Q: What does ML-r2SCAN+U+rVV10 shifted to the HSE06 gap give for Rb5Tl15Co4O16 (R-3)?
A: The threshold energy for direct absorption of 10 per micrometer is 2.53 eV.

Task: estimate the ML-HSE06 + SOC result for In0.125Ga0.875As0.625Sb0.375/Al0.375In0.625P, (001) orientation, at the in-plane lattice constant of AlAs.
Answer: estimated band gap of the second layer 2.22 eV

Q: What does ML-r2SCAN give for Mg6Zr5 (Cmmm) (remark: probably metallic, and in good metals electrons carry most of the heat)?
A: The lower limit of lattice thermal conductivity is 0.725 W/m-K.

Q: What does ML-r2SCAN+rVV10 give for HfTi2O6 (Fddd)?
A: The estimated minimum vertical band gap in the presence of SOC is 3.32 eV.